Surrogate-model predictions

crystal & method & remark & result \\
\hline
antiperovskite K₃OI(110) with a tetragonal Sn(101) overlayer & ML-estimated r2SCAN+rVV10 & this method failed a lab check: work of separation & separation work 0.35 J/m2 \\
P6/mmm YSi2(10-11) on P21/c MoO2(10-1) & ML-estimated r2SCAN+rVV10 & - & separation work 1.53 J/m2 \\
I4/mcm CoSn2(100) on Pm-3n Mo3Ge(110) & ML-estimated r2SCAN+rVV10 & - & separation work 3.98 J/m2 \\
tetragonal Ni₃P(100) with a cubic SrMg(110) overlayer & ML-estimated r2SCAN+rVV10 & - & separation work 2.51 J/m2 \\
Rh(111) on a BeO(101̄0) substrate & ML-estimated r2SCAN+rVV10 & this method failed a lab check: a work of adhesion's change between two substrates & ideal work of separation (W_sep) 0.95 J/m2 \\
monoclinic HfS₃(001) with a rhombohedral Bi₂Se₃(0001) overlayer & ML-estimated r2SCAN+rVV10 & - & separation work 0.27 J/m2 \\
orthorhombic InVO₄(011) with a fcc Pb(100) overlayer & ML-estimated r2SCAN+rVV10 & this method failed a lab check: work of separation & separation work 0.64 J/m2 \\
Cmmm Ta5B6(010) on Pm-3m BaZrO3(100) & ML-estimated r2SCAN+rVV10 & this method failed a lab check: work of separation & separation work 1.56 J/m2 \\
F-43m BeSe(111)A on R-3m GaGeTe(0001) & ML-estimated r2SCAN+rVV10 & - & separation work 0.28 J/m2 \\
chalcopyrite MgGeP₂(100) with a loellingite FeAs₂(010) overlayer & ML-estimated r2SCAN+rVV10 & - & separation work 1.2 J/m2 \\
Im-3m Cs(100) on Fm-3m NaBr(100) & ML-estimated r2SCAN+rVV10 & this method failed a lab check: work of separation & separation work 0.25 J/m2 \\
tetragonal SmSF(001) with a tetragonal Ba₂CaWO₆(110) overlayer & ML-estimated r2SCAN+rVV10 & - & separation work 0.88 J/m2 \\
F-43m AlP(110) on Fm-3m NaF(100) & ML-estimated r2SCAN+rVV10 & - & separation work 0.54 J/m2 \\
Fm-3m PtIn2(110) on Pm-3m LaZn(110) & ML-estimated r2SCAN+rVV10 & - & separation work 2.14 J/m2 \\
fcc Pt(100) with a tetragonal CuAl₂(101) overlayer & ML-estimated r2SCAN+rVV10 & - & separation work 4.9 J/m2 \\
cubic CoSi₂(111) with a monoclinic Pt₃Si(110) overlayer & ML-estimated r2SCAN+rVV10 & - & separation work 3.36 J/m2 \\
hexagonal LaZn₅(101̄0) with a C15 NdPt₂(100) overlayer & ML-estimated r2SCAN+rVV10 & - & separation work 3.14 J/m2 \\
P6/mmm TaB2(10-11) on R32 Ni3Se2(10-11) & ML-estimated r2SCAN+rVV10 & - & separation work 1.81 J/m2 \\
cubic SrTiO₃(110) with a hexagonal Hf(0001) overlayer & ML-estimated r2SCAN+rVV10 & this method failed a lab check: work of separation & separation work 2.88 J/m2 \\
cubic PbS(100) with a tetragonal Cu₂HgGeS₄(001) overlayer & ML-estimated r2SCAN+rVV10 & - & separation work 0.5 J/m2 \\
hexagonal MoS₂(0001) with a tetragonal Cu₂ZnGeS₄(001) overlayer & ML-estimated r2SCAN+rVV10 & - & separation work 0.38 J/m2 \\
tetragonal Ga₂AsP(112) [zincblende (110)] with a monoclinic NbAs₂(001) overlayer & ML-estimated r2SCAN+rVV10 & this method failed a lab check: work of separation & separation work 1.82 J/m2 \\
P63/mmc Ti2AlN(0001) on Cmc21 Rb2Se3(110) & ML-estimated r2SCAN+rVV10 & this method failed a lab check: work of separation & separation work 2.32 J/m2 \\
orthorhombic MgTe₂O₅(010) with a monoclinic Ir₄Si₅(001) overlayer & ML-estimated r2SCAN+rVV10 & this method failed a lab check: work of separation & separation work 2.05 J/m2 \\